Values estimated by a neural network for possibly hypothetical materials (not simulated directly):

| compound | space group | case | functional | remark | result |
|---|---|---|---|---|---|
| ScNb$_{3}$As$_{6}$O$_{24}$ | R3, #146 | - | ML-DFT (r2SCAN) | without LO-TO splitting | highest zone-center phonon 1054 cm-1 |
| hafnium zirconium selenide HfZr$_{2}$Se | P4$_{2}$/n, #86 | (100)-oriented surface | ML-DFT (r2SCAN) | - | work function 3.5 eV |